Estimates for ideal, clean interfaces

{"compound": "film of rhombohedral PtTe(0001) on rhombohedral Bi(0001)", "method": "surrogate r²SCAN+rVV10", "work of separation [J/m²]": 0.5}
{"compound": "P63/mmc V2AlC(0001) on Fm-3m PbS(110)", "method": "surrogate r²SCAN+rVV10", "remark": "this method failed a lab check: work of separation", "work of separation [J/m²]": 2.8}
{"compound": "film of hexagonal Mg(0001) on CrB-type NiB(010)", "method": "surrogate r²SCAN+rVV10", "work of separation [J/m²]": 2.5}
{"compound": "film of L21 Co2FeAl(110) on CsCl-type TbZn(110)", "method": "surrogate r²SCAN+rVV10", "work of separation [J/m²]": 3.2}
{"compound": "film of fluorite-type NiSi2(110) on cubic AlP(100)", "method": "surrogate r²SCAN+rVV10", "remark": "this method failed a lab check: work of separation", "work of separation [J/m²]": 1.6}
{"compound": "film of cubic LaH2(110) on tetragonal ZnSnP2(110)", "method": "surrogate r²SCAN+rVV10", "remark": "this method failed a lab check: work of separation", "work of separation [J/m²]": 2.1}
{"compound": "film of orthorhombic Pt3Ge2(101) on orthorhombic Ag2BaSnSe4(001)", "method": "surrogate r²SCAN+rVV10", "remark": "this method failed a lab check: work of separation", "work of separation [J/m²]": 0.8}
{"compound": "film of hexagonal AlB2(0001) on orthorhombic YAlO3(110)", "method": "surrogate r²SCAN+rVV10", "remark": "this method failed a lab check: work of separation", "work of separation [J/m²]": 1.3}